Machine-learning estimates, not calculations

compound & space group & system & theory & result \\
\hline
In1 P1 & - & P(In)–Co(i) pair & estimated HSE & Eb (positive if bound) for neutral defects 0.8 eV \\
rutile SnO2 & P42/mnm & B(Sn)–Vac(O) pair & ML-estimated HSE & Eb (positive if bound) for B(Sn)^{0} + Vac(O)^{2+} → (B(Sn)-Vac(O))^{2+} 1.6 eV \\
sapphire (Al2O3) & - & C(O)–I(O) pair & ML-HSE & Eb (positive if bound) for C(O)^{6+} + I(O)^{+} → (C(O)-I(O))^{7+} -1.27 eV \\
monoclinic ZrO2 & - & H(i)–Li(i) pair & ML-predicted HSE & Eb (positive if bound) for H(i)^{-} + Li(i)^{+} → (H(i)-Li(i))^{0} 0.53 eV \\
beta-Ga2O3 & C2/m & Sn(Ga)–F(i) pair & ML-predicted HSE & Eb (positive if bound) for EF at the CBM 0.63 eV \\
CuAu-I ordered In0.5Ga0.5As & - & Be(In)–Zn(In) pair, compositionally ordered alloy & ML-estimated HSE & Eb (positive if bound) for neutral defects -0.32 eV \\
wurtzite BeO & P63mc & B on Be's site next to B on Be's site & ML-predicted HSE & Eb (positive if bound) for B(Be)^{-} + B(Be)^{+} → (B(Be)-B(Be))^{0} 1.85 eV \\
cubic CaF2 & - & Be(i)–N(i) pair & estimated HSE & Eb (positive if bound) for Be(i)^{2+} + N(i)^{-} → (Be(i)-N(i))^{+} 2.36 eV \\
baddeleyite-type HfO2 & - & Lu(Hf)–N(i) pair & ML-HSE & Eb (positive if bound) for neutral defects 2.58 eV \\
rutile TiO2 & - & In(Ti)–Sc(Ti) pair & ML-estimated HSE & Eb (positive if bound) for In(Ti)^{+} + Sc(Ti)^{0} → (In(Ti)-Sc(Ti))^{+} 0.42 eV \\
hexagonal La2O3 & P-3m1 & Nb(La)–Mn(i) pair & estimated HSE & Eb (positive if bound) for EF at the CBM 1.02 eV \\
4H-SiC & - & Au(C)–Be(Si) pair & ML-HSE & Eb (positive if bound) for Au(C)^{0} + Be(Si)^{2-} → (Au(C)-Be(Si))^{2-} 1.61 eV \\